Estimates, from a fitted model

compound | ML-estimated forbidden gap [electronvolts]
SrAsBrO2, 3.84
CuI2, 1.48
Ca2CrSe0.03S3.97, 1.39
Cs4CoCl6, 3.93
HGaSiO4, 6.54
AgPS2, 2.52
Ni(BiTe2)2, 0.03
KAuCl4O12, 3.14
Sr3Ca3Ir5CO18, 0.51
Ba0.39Pb0.61S, 1.82
Ca3ZnMnSe6, 2.12
Tl6Se6Bi, 0.74
Rb3Zr3Ag3PbSe11, 1.18
Ba2As1.4Sb0.6S5, 1.92
CrSeBr, 1.33
ZnSbIO2, 3.12